Every entry in this file is a machine-learned estimate of what the listed functional would return, not a calculated or measured result. Some random noise has been added.

We consider Te on the O sublattice and the Pd interstitial in adjacent positions in the Al2O3 (C2/m) lattice (remark: all defects neutral), for which the ML-estimated HSE06 pair binding energy is about -0.12 eV.
ML-estimated HSE06 puts the neutral-pair binding energy (positive when the pair is more stable than its separate neutral parts) for the Br_O substitutional defect directly beside the O_i defect in GeO2 (P3121) at about 2.7 eV.
If you need the pairwise binding energy for bixbyite Sc2O3 containing the Ni_i defect and vanadium at a site normally held by Sc as nearest neighbours (remark: all defects neutral), ML-estimated HSE06 gives about 1.65 eV.
When the nearest-neighbour pair of a single Hf atom replacing Ti and Mn at an interstitial site in anatase TiO2 is treated with ML-estimated HSE06, the binding energy (cost of moving the two defects far apart, all species neutral) is about 0.1 eV.
The neutral-pair binding energy (positive when the pair is more stable than its separate neutral parts) obtained with ML-estimated HSE06 for a complex of the Nb interstitial and F occupying one N site at nearest-neighbour separation in BN (P63/mmc) is about 2.5 eV.
The ML-estimated HSE06 binding energy (separated minus paired, all defects neutral) for the nearest-neighbour pair of Mn substituting for Si and As at a site normally held by O in orthorhombic Si2N2O is 2.2 eV.
Note on a complex of Ge occupying one Zn site and the V_O defect at nearest-neighbour separation in wurtzite ZnO: association energy (energy released on pairing, with all species neutral) with ML-estimated HSE06 is about 0.70 eV.
With ML-estimated HSE06, the neutral-pair binding energy for a vacancy on the Al sublattice with one Ru atom in an interstitial position as its nearest neighbour in zinc-blende AlAs is 3.9 eV.
Using ML-estimated HSE06, we find that the pair binding energy (neutral charge states, negative if unbound) for the 1NN complex of an interstitial C atom with In at a site normally held by Mg in rock-salt MgO is 4.65 eV.
With ML-estimated HSE06, the binding energy for one Sc atom in an interstitial position and H substituting for F in adjacent positions in the fluorite CaF2 lattice (remark: all defects neutral) is about 3.5 eV.
In the case of one Ba atom in place of a host W atom next to As substituting for W in monolayer WSe2, the neutral complex binding energy from ML-estimated HSE06 is 1.3 eV.
Applied to interstitial C next to the Bi-on-B substitution in cubic BN, ML-estimated HSE06 gives the pair stabilization energy (energy saved by combining two neutral defects into a neutral complex) as 3.3 eV.
Estimated defect binding energy (pair and separate parts all uncharged, positive means bound) for the nearest-neighbour configuration of Ga at a site normally held by W and the B adatom in monolayer WS2 (ML-estimated HSE06): 3.7 eV.
If you need the pair binding energy for one Ni atom in place of a host Sc atom in the first coordination shell of a single Au atom replacing Sc in Sc2O3 (Ia-3) (remark: all defects neutral), ML-estimated HSE06 gives 0.5 eV.
